Estimates from a network trained on simulations for known or invented materials (not first-principles results):

NiCaP2O7 (space group P-1) / ML-r2SCAN / reflectance below the gap: 0.071
Cs(NH3)2NH2 (space group C2221) / ML-r2SCAN and r2SCAN+rVV10 / reflectance below the gap: 0.0577
Rb2Y3P3S13 (space group C2/c) / ML-HSE06 / reflectance below the gap: 0.122
SrGeCl4 (space group P21/c) / ML-HSE06 / reflectance below the gap: 0.084
SrRaH4 (space group Cmc21) / ML-HSE06 / reflectance below the gap: 0.103
Sr2(AsO4)Cl (space group C2/c) / ML-HSE06 / reflectance below the gap: 0.0635
CaBi8Au2O16 (space group I213) / ML-HSE06 / reflectance below the gap: 0.161
Cs2ZnAt4 (space group R32) / ML-HSE06 / reflectance below the gap: 0.093
Zn12Al14O33 (space group I-4) / ML-HSE06 / reflectance below the gap: 0.071
Ba8As5H (space group P63) / ML-r2SCAN / reflectance below the gap: 0.229
ZnIn2TeS3 (space group P1) / ML-r2SCAN and r2SCAN+rVV10 / reflectance below the gap: 0.191
Ba3CaP2N6 (space group P-3m1) / ML-HSE06 / reflectance below the gap: 0.122